Calculated results with some random noise added

approximate HSE06 gives a complex of N on the O site and W in place of one In atom in bixbyite In2O3 (space group Ia-3) (remark: the host may rearrange around N_O–W_In(+5); N_O–W_In(+5) may not be converged) a (+5/+4) level measured from the valence band maximum of 0.4 eV.

approximate HSE06 predicts that As on Si's site next to C on Si's site in diamond cubic Si (space group Fd-3m) has a binding energy at E_F = the conduction band's bottom of 0.14 eV.

approximate HSE06 predicts that As at a Si site next to a vacant Si site in alpha-quartz SiO2 (space group P3221) (remark: As_Si–v_Si(+1) may not be converged) has a binding energy (positive if they attract) (As_Si(+1) + v_Si(0) → As_Si–v_Si(+1)) of 0.56 eV.

approximate HSE06 gives a Mg_Ga substitution next to Se at an As site in zinc-blende GaAs a charge-conserving binding energy for Mg_Ga(-1) + Se_As(+1) → Mg_Ga–Se_As(0) of 0.44 eV.

approximate HSE06 gives the first-neighbour pair formed by the Ba-on-Hf substitution and C substituting for O in monoclinic HfO2 (space group P21/c) (remark: Ba_Hf–C_O(-2) has rearranged away from the named sites; the host may rearrange around Ba_Hf–C_O(-2)) a ε(+2/-2) − E_V of 3.76 eV.

approximate HSE06 gives Mg occupying one Al site and the V_O defect side by side in α-Al2O3 a binding energy (positive if they attract) (between neutral defects) of 4.15 eV.

approximate HSE06 predicts that Al at an Y site paired with a N_O substitution in cubic Y2O3 (space group Ia-3) has a reaction energy gain for Al_Y(0) + N_O(+2) → Al_Y–N_O(+2) of 1.73 eV.

approximate HSE06 gives a complex of Al in place of one Zr atom and a La_Hf substitution in HfZrO4 (space group Pc) (an ordered alloy) (remark: the host may rearrange around Al_Zr–La_Hf(+1); the host may rearrange around Al_Zr–La_Hf(0)) a transition level above valence band (+1/0) of 1.33 eV.

approximate HSE06 gives the P_N-Sc_Ga complex in wurtzite GaN (space group P63mc) a binding energy at E_F = mid-gap of -0.48 eV.

approximate HSE06 gives C replacing a B atom paired with Mg substituting for B in BN (space group F-43m) a binding energy (positive if they attract) (Fermi level at the valence band's top) of -0.1 eV.

approximate HSE06 gives the Si_C-Sn_C pair in diamond a depth of the +1/0 level below the CBM of 4.19 eV.

approximate HSE06 gives the first-neighbour pair formed by a vacant Ge site and an empty O lattice site in rutile GeO2 (remark: the host may rearrange around v_Ge–v_O(+1); v_Ge–v_O can rearrange into a lower defect; the host may rearrange around v_Ge(-1); v_Ge can rearrange into a lower defect) a binding energy (positive if they attract) (v_Ge(-1) + v_O(+2) → v_Ge–v_O(+1)) of 3.29 eV.

approximate r2SCAN predicts that the -1 state of Br in interstitial configuration in Sc2O3 (bixbyite) (remark: In r2SCAN a form with the displaced host atom further from the guest, or the host further rearranged, lies up to 1.2 eV below the lowest compact form) has an energy barrier for diffusion (excluding formation) (in all three dimensions) of 1.88 eV.

approximate HSE06 predicts that a single Zn vacancy directly beside an empty Zn lattice site in InGaZnO4 (space group P2/m) (an ordered alloy) (remark: v_Zn–v_Zn(0) can rearrange into a lower defect; v_Zn–v_Zn can rearrange into a lower defect; the host may rearrange around v_Zn(+1); a lower state of v_Zn(+1) may be missing) has a complex binding energy for total charge 0 of 2.17 eV.

approximate r2SCAN gives the Hf interstitial carrying total charge +1 in SiGe (ordered zinc-blende, unpaired electrons: 3) (remark: If the spin changes on the way, to 1 unpaired electrons, the barrier in r2SCAN could be as low as 1.88 eV; If the spin changes on the way, to 1 unpaired electrons, the barrier in HSE06 could be as low as 1.95 eV) a hopping barrier for long-range diffusion (in all three dimensions) of 2.06 eV.

approximate HSE06 predicts that the O_i defect next to O substituting for C in 4H-SiC (space group P63mc) has a fixed-charge binding energy for O_C(0) + O_i(0) → O_C–O_i(0) of 4.52 eV.

approximate r2SCAN gives interstitial Be atoms in the +2 charge state in wurtzite AlN (remark: The lowest form's or the saddle's largest moves, in the smaller cell and then in HSE06, add up to over 0.8 Å, so HSE06's value is less sure) a hopping barrier for long-range diffusion (within the (0 0 1) plane) of 1.2 eV.

approximate r2SCAN gives S interstitial [0] in ZnSe (zinc-blende) a migration barrier (in all three dimensions) of 0.05 eV.

approximate HSE06 gives the nearest-neighbour configuration of one Zn atom in place of a host Ga atom and a single Cl atom replacing O in β-Ga2O3 (space group C2/m) a E(+2/+1) − E_VBM of 0.14 eV.

approximate HSE06 gives boron substituting for silicon paired with a fluorine atom occupying an oxygen site in orthorhombic Si2N2O (remark: the host may rearrange around F_O(0)) a binding energy in the neutral charge state of 6.32 eV.

approximate HSE06 predicts that the Ga_Sn-H_i pair in rutile SnO2 has a binding energy (attraction positive) for Ga_Sn(0) + H_i(+1) → Ga_Sn–H_i(+1) of 0.87 eV.

approximate HSE06 predicts that the O monovacancy as a nearest neighbour of Ti on the Zr sublattice in monoclinic ZrO2 has a binding energy at E_F = the conduction band's bottom of -0.27 eV.

approximate HSE06 predicts that substitutional Y on the Hf site as a nearest neighbour of the O monovacancy in hafnon, HfSiO4 has a complex binding energy for total charge -3 of -0.56 eV.

approximate HSE06 gives Zr occupying one La site and the V_La defect on neighbouring sites in hexagonal La2O3 (remark: the host may rearrange around Zr_La–v_La(-4); Zr_La–v_La(-4) may not be converged) a charge-conserving binding energy for Zr_La(-1) + v_La(-3) → Zr_La–v_La(-4) of -0.07 eV.